Throughout this document, values are a machine-learned model's estimates of what the named functional would produce, not calculations or measurements. Some random noise has been added.

Going by surrogate r²SCAN, the dopant segregation energy (best interface site relative to the semiconductor interior, negative if the interface is preferred) for the Yb/Si(110) heterointerface hosting Pt at an interstitial site (remark: an idealized interface) should be -3.2 eV.
For the Sn-on-Si substitution in the interfacial region of WNi₄/Si(110) (remark: an idealized interface), the solute segregation energy (energy with the dopant at its preferred interface site less that with it in the semiconductor) expected from surrogate r²SCAN is -0.63 eV.
Surrogate r²SCAN predicts the segregation energy (energy change on moving the dopant from inside the semiconductor to its most stable interface site) for a substitutional S atom at the interface of Si(100) with an overlayer of RhBi (remark: an idealized interface) to be -1.1 eV.
Based on surrogate r²SCAN, the solute segregation energy (energy with the dopant at its preferred interface site less that with it in the semiconductor) for a single S interstitial at the boundary between Ge(100) and a film of Ga (α-gallium) (remark: an idealized interface) is estimated at -2.9 eV.
We report the surrogate r²SCAN bulk-to-interface segregation energy for a substitutional Sb atom in the interfacial region of NiSi₂ (fluorite type)/Si(110) (remark: an idealized interface) as -0.9 eV.
Property: segregation energy per dopant atom; system: one S atom in an interstitial position at the interface of Ge(110) with an overlayer of Be (remark: an idealized interface); surrogate r²SCAN value: -1.77 eV.
